Output of a DFT surrogate for real and hypothetical materials (not first-principles results):

Task: estimate the ML-HSE result for non-crystalline Al0.39Ta0.35Y0.26O1.85 (remark: a learned potential made the glass).
Answer: predicted band gap including tail states 5.06 eV